Estimates for ideal, clean interfaces

Crystal, Functional, Remark, Result
Im-3m Na(100) on F-43m NiMnSb(100), ML-estimated r2SCAN+rVV10, -, work of separation (WoS) 1.52 J/m2
wolframite-type InNbO4(110)/orthorhombic CdP2(110) interface, ML-estimated r2SCAN+rVV10, -, work of separation (WoS) 0.95 J/m2
film of Rh(001) on OsO2(110), ML-estimated r2SCAN+rVV10, "this method has passed no lab check, and failed one on pairs that react", interfacial cleavage energy 2.64 J/m2
P63mc GaN(10-10) on Pmn21 Cu2MgSiSe4(110), ML-estimated r2SCAN+rVV10, -, work of separation (WoS) 0.74 J/m2
cubic RuAl(110)/tetragonal CdZnTe2(100) [zincblende (110)] interface, ML-estimated r2SCAN+rVV10, this method failed a lab check: work of separation, work of separation (WoS) 1.6 J/m2
α-V3S(100)/hexagonal Hf5Si3(10-10) interface, ML-estimated r2SCAN+rVV10, -, work of separation (WoS) 3.95 J/m2
tetragonal TaMoN(001)/cubic BP(110) interface, ML-estimated r2SCAN+rVV10, this method failed a lab check: work of separation, work of separation (WoS) 1.48 J/m2
Cu3Au-type HfIr3(100)/γ-Ni(111) interface, ML-estimated r2SCAN+rVV10, -, work of separation (WoS) 5.07 J/m2
R-3m Y2C(0001) on P-1 HfZrO4(110) [baddeleyite (110)], ML-estimated r2SCAN+rVV10, this method failed a lab check: work of separation, work of separation (WoS) 1.81 J/m2
body-centered cubic Na(110)/hexagonal NbSe2(0001) interface, ML-estimated r2SCAN+rVV10, -, work of separation (WoS) 1.45 J/m2
cubic ZrIr3(110)/orthorhombic Ti3B4(001) interface, ML-estimated r2SCAN+rVV10, -, work of separation (WoS) 5.15 J/m2
cubic TbNiSb(100)/cubic InSb(100) interface, ML-estimated r2SCAN+rVV10, -, work of separation (WoS) 1.66 J/m2
Fd-3m SrPd2(111) on P-3m1 CaZn2As2(0001), ML-estimated r2SCAN+rVV10, this method failed a lab check: work of separation, work of separation (WoS) 1.48 J/m2
Cmc21 MoP2(111) on Cmce Ga(111), ML-estimated r2SCAN+rVV10, -, work of separation (WoS) 1.8 J/m2
monoclinic HfO2(10-1)/rhombohedral SrCN2(11-20) interface, ML-estimated r2SCAN+rVV10, -, work of separation (WoS) 1.51 J/m2
film of CoAl(110) on rock salt-type TaN(110), ML-estimated r2SCAN+rVV10, "this method has passed no lab check, and failed one on pairs that react", interfacial cleavage energy 3.65 J/m2